formula  symmetry  case  functional  remark  result
F-43m AlP(110) on Ia-3 Lu2O3(110)  -  -  ML-r2SCAN+rVV10 with HSE06 band edges  -  valence band offset ΔE_v (positive if lower in Lu2O3) 2.53 eV
cubic MgMoO6Sr2  -  V_O⁰, O-rich conditions  ML-DFT (r2SCAN)  -  formation enthalpy 4.88 eV
ZnSe(100) on top of MoSe2(0001)  -  -  ML-r2SCAN+rVV10 with HSE06 band edges  -  valence band offset ΔE_v (positive if lower in MoSe2) 0.21 eV
AuC3Ti5  #12  (010) facet  ML-RPBE  -  energy of hydrogen adsorption with the revised Perdew–Burke–Ernzerhof (RPBE) functional -0.88 eV
LuNbO10Sc4  #2  -  ML-DFT (r2SCAN)  -  incompressibility 177 GPa
a-Si0.46Mg0.28Hf0.15B0.11O0.73N0.62  -  -  ML-r2SCAN+rVV10  a learned potential made the glass  Young's modulus 138 GPa
InLi2S3  #14  (10-1) facet  ML-DFT (r2SCAN)  -  surface energy 0.35 J m-2
BaNi2Se2  #70  -  ML-DFT (r2SCAN)  -  formation enthalpy -0.93 eV atom⁻¹
HgMg3MnO6Sb  #5  -  ML-r2SCAN+U  -  formation enthalpy -2.13 eV atom⁻¹
B2Be2Ga6Sn3Te20  #2  -  ML-hybrid DFT (HSE06)  -  predicted E_g 1.04 eV
Ru3Zn5  #15  (010) facet  ML-DFT (r2SCAN)  -  E_ads of CO (r2SCAN) -1.55 eV
Fe26Mn6PdRhSnZn  #160  -  ML-DFT (r2SCAN)  -  room-temperature resistivity 42.1 μΩ·cm
CoAl(110)/polar orthorhombic hafnia-structured ZrO2(100) interface  -  -  ML-r2SCAN+rVV10 with HSE06 band edges  -  φ_Bn 1.50 eV
Al4O15Sr6Y2  #5  Li_Sr, at the allowed chemical potentials that minimize its formation energy  ML-r2SCAN with HSE06 band edges  further charges may be stable  defect formation energy with E_F halfway between the VBM and CBM 0.25 eV
interface of BaTiO3 with Sr0.5Pb0.5Zr0.5Ge0.5O3, pseudomorphic on BaSn0.5Ti0.5O3(001)  -  -  an ML model of a dielectric-dependent hybrid+SOC  this method failed a lab check  conduction band offset ΔE_c (positive if lower in BaTiO3) 1.84 eV
AgAlSr  #150  -  ML-DFT (r2SCAN)  -  plasma frequency ω_p 2.65 eV
Sb(0001)/YAlO3(100) interface  -  -  ML-r2SCAN+rVV10  this method failed a lab check  work of interfacial separation per unit area 0.43 J m-2
K2S(110) on top of CuAlTe2(110)  -  -  ML-r2SCAN+rVV10 with HSE06 band edges  -  valence band offset ΔE_v (positive if lower in CuAlTe2) -1.81 eV
AsNi6Sr  #123  (111) facet  ML-DFT (r2SCAN)  -  work function 3.45 eV
Cu59Fe34Ni7 amorphous alloy  -  -  ML-DFT (r2SCAN)  a learned potential made the glass  energy of formation from the elements 0.16 eV atom⁻¹
amorphous Zr63La37 oxynitride with 11% N  -  -  ML-r2SCAN with HSE06's shift  a learned potential made the glass; this method failed a lab check  predicted optical band gap E_g from the Tauc plot 3.92 eV
NaLi2Sb  Fm-3m  (311) surface  ML-r2SCAN+rVV10  -  E_vac − E_VBM 3.05 eV
NaS2Sc  #166  (11-20) facet, from the bulk band edges  ML-DFT (r2SCAN)  -  E_vac − E_VBM 5.44 eV
InNb2F11  Ibam  -  ML-DFT (r2SCAN)  -  m_h* 3.5 m0
interface of KNbO3 with LaIn0.5Ga0.5O3, pseudomorphic on KTaO3(001)  -  -  an ML model of a dielectric-dependent hybrid+SOC  this method failed a lab check  valence band offset ΔE_v (positive if lower in LaGa0.5In0.5O3) 0.12 eV
ML MoSSe (Se side down)/RhTe2  -  -  ML-r2SCAN+rVV10 with HSE06 band edges  this method failed a lab check  φ_Bn 1.19 eV
Mg5Sb2Si  #119  Sb_Si  ML-DD-RSH-CAM  further charges may be stable  donor level (+1/0) above E_v 0.91 eV
CdGa2Te4  #82  -  ML-r2SCAN+rVV10  -  predicted E_g 1.53 eV
BiPO4  C2/c  -  ML-DFT (r2SCAN)  -  clamped-ion permittivity ε_∞ computed with the r2SCAN functional 4.12
WSi2(101)/GaS(0001) interface  -  -  ML-r2SCAN+rVV10  this method failed a lab check  interface separation energy 0.26 J m-2
Fm-3m NaCl(100) on Ama2 Sr2GeSe4(100)  -  -  ML-r2SCAN+rVV10  this method failed a lab check  interface separation energy 0.34 J m-2
IO4Y3  #123  -  ML-DFT (r2SCAN)  -  shear modulus 31.3 GPa